Approximate values from a learned model for known or invented materials (not first-principles results).

When NbZn3 on AlGaN2(10-10) is calculated with ML-r2SCAN with HSE06 band edges (remark: this method failed a lab check), the electron barrier is 1.9 eV.

We ran ML-r2SCANh on monoclinic Gd(PbN₂)Br (P2₁/m) and found that its electronic permittivity is 5.8.

When the (011̄1) surface of trigonal Ta₃SeS₂I₆Cl₃ (P3) is calculated with ML-r2SCAN meta-GGA, the adsorption energy of F by r2SCAN is 0.4 eV.

We ran ML-r2SCAN+rVV10 on the (310) surface of orthorhombic ScSi₂C₂N (Cmc2₁) and found that its ionization potential is 4.8 eV.

We ran ML-r2SCAN meta-GGA on monoclinic BeSi₂O₅ (P2/c) and found that its shear modulus is 51 GPa.

When YScO3/NaNbO3 on KTaO3(001) is calculated with an ML model of a dielectric-dependent hybrid+SOC (remark: this method failed a lab check), the electron barrier from the first layer into the second is -3.3 eV.

When rhombohedral YCu₃O₃ (R3̄c) is calculated with ML-r2SCAN meta-GGA, the estimated band gap is 1.5 eV.

We ran ML-r2SCAN meta-GGA on triclinic Rb₂AgInF₆ (P1̄) and found that its mean electron mass is 0.5 electron masses.

When trigonal Ba₂DyV₃O₁₁ (P3̄m1) is calculated with ML-r2SCAN meta-GGA, the mean electron mass is 2.5 electron masses.

When Ti3Mn8Ga (Cm) is calculated with ML-r2SCAN meta-GGA, the bulk modulus is 77 GPa.

When the (001) surface of monoclinic CuMn₂AlO₆ (C2/c) is calculated with ML-r2SCAN+U, the ionization potential is 6.0 eV.

We ran ML-r2SCAN+rVV10 on cubic Fr₂AgSbAt₆ (Fm3̄m) and found that its hole mass is 0.29 m_e.

We ran ML-r2SCAN meta-GGA on tetragonal ZrTi₂Sn₄ (I4/mmm) (remark: without LO-TO splitting) and found that its top optical phonon is 261 cm⁻¹.

When La4Rb3Zn (Pmm2) is calculated with ML-r2SCAN meta-GGA, the shear modulus is 6 GPa.

When a Bi (011̄2) contact to monolayer BiOBr is calculated with ML-r2SCAN+rVV10 with HSE06 band edges (remark: this method failed a lab check), the electron barrier is -0.3 eV.

We ran ML-r2SCAN+rVV10 on glassy ZnO-ZrO₂ (43 mol% ZrO₂, balance ZnO) (remark: a learned potential made the glass) and found that its density is 5.5 g/cm³.

We ran ML-r2SCAN meta-GGA on trigonal AgGeSbSe₃ (P3m1) and found that its mean electron mass is 0.23 electron masses.

We ran ML-r2SCAN+rVV10 on glassy Hf₀.₇₁Zr₀.₂₉OxNy (N/(N+O) = 0.41) (remark: a learned potential made the glass) and found that its density is 8.7 g/cm³.

When monolayer PbI2 on Ta(110) is calculated with ML-r2SCAN+rVV10 with HSE06 band edges (remark: this method failed a lab check), the electron barrier is 1.1 eV.

When cubic LaPb₃ (111) deposited on rhombohedral CuGaO₂ (011̄2) is calculated with ML-r2SCAN+rVV10 (remark: this method failed a lab check), the work of separation is 1.0 J/m².

When glassy B₂C₈₅Ni₁₃ (2.921 g/cm3) is calculated with ML-r2SCAN+rVV10 (remark: a learned potential made the glass), the formation energy is 0.6 eV/atom.

We ran ML-r2SCAN meta-GGA on Ca and Au on each other's sites in CaAu2As2 (R-3m) (charge: 0) and found that its energy to exchange two nearby atoms is 1.5 eV.

When rhombohedral RbEuS₂ (R3̄m) is calculated with ML-HSE06 hybrid DFT, the estimated band gap is 1.1 eV.

When TiO₂ (101) (I4₁/amd) deposited on orthorhombic Y₃TaO₇ (100) is calculated with ML-r2SCAN+rVV10 (remark: this method failed a lab check), the work of separation is 1.3 J/m².

We ran ML-r2SCAN+rVV10 on orthorhombic BaLi₂SiSe₄ (I222) and found that its hole mass is 0.8 m_e.

We ran ML-r2SCAN meta-GGA on Ba5Ge2As (I4/mcm) and found that its mean linear thermal expansion at 300 K is 18 ppm/K.

When P-3m1 BaMg2P2(10-11) on Fm-3m SrO(100) is calculated with ML-r2SCAN+rVV10 (remark: this method failed a lab check), the work of separation is 0.7 J/m².

When Au3TiS4 (P-43m) is calculated with ML-r2SCAN+rVV10, the shear modulus is 11 GPa.

We ran ML-r2SCAN meta-GGA on a-ZrO₂ with a W₃Tl overlayer (remark: a learned potential made the glass) and found that its unrelaxed work of separation is 0.9 J/m².

We ran ML-r2SCAN meta-GGA on the (201) surface of orthorhombic Au₅Al (Cmmm) and found that its surface energy is 0.9 J/m².

When orthorhombic Hf₂Co₂Ag₂SeS₇ (Imma) is calculated with ML-r2SCAN meta-GGA, the mean electron mass is 0.5 electron masses.

We ran ML-r2SCAN meta-GGA on a neutral Hf vacancy in MgHf4Rh5 (P4/mmm) (Hf-rich) and found that its defect formation energy is 1.9 eV.